Machine-learning estimates, not calculations

With ML-r2SCAN+rVV10, we obtain for Pnma LaBO3(101) on Pnma LaYO3(001) an interface separation energy of 1.21 J m-2. Calculations on an Ir (111) coating on V₂C (111) (ζ-Fe2N type) with ML-r2SCAN+rVV10 (remark: this method has passed no lab check, and failed one on pairs that react) yield a work of interfacial separation per unit area of 4.73 J m-2.